ML-DFT (r2SCAN) predicts that the (311) surface of Al4In2Hg3S12 [Fd-3m] (from the bulk band edges) has an IP of 6.47 eV.

ML-r2SCAN+rVV10 predicts that the (103) facet of SnAuYS3 [#62] (from the bulk band edges) has an IP of 5.10 eV.

ML-hybrid DFT (HSE06) gives the (100) surface of ZnB2S4O16 [P-1] (from the bulk band edges) an IP of 10.87 eV.

ML-hybrid DFT (HSE06) gives the (20-1) facet of Np4Na3O12 [#15] (from the bulk band edges) an IP of 6.34 eV.

ML-DFT (r2SCAN) gives the (01-1) facet of CuBiSrOSe2 [#2] (from the bulk band edges) an IP of 4.59 eV.

ML-hybrid DFT (HSE06) gives the (10-1) facet of Ca2CO4 [#14] (from the bulk band edges) an IP of 6.70 eV.

ML-DFT (r2SCAN) gives the (103) facet of SnMnSr [#129] (from the bulk band edges) an IP of 3.48 eV.

ML-hybrid DFT (HSE06) predicts that the (001) facet of Ca2P2O7 [#62] (from the bulk band edges) has an IP of 8.09 eV.

ML-r2SCAN+rVV10 predicts that the (010) facet of MgSrBaAs2 [#36] (from the bulk band edges) has an IP of 2.91 eV.

ML-r2SCAN+U gives the (213) facet of MnBa2O4 [#142] (from the bulk band edges) an IP of 4.10 eV.

ML-r2SCAN+U gives the (11-1) facet of Mo2AgCaO8 [#5] (from the bulk band edges) an IP of 7.18 eV.

ML-r2SCAN+U gives the (010) surface of Li6Mn2O7 [P-1] (from the bulk band edges) an IP of 5.13 eV.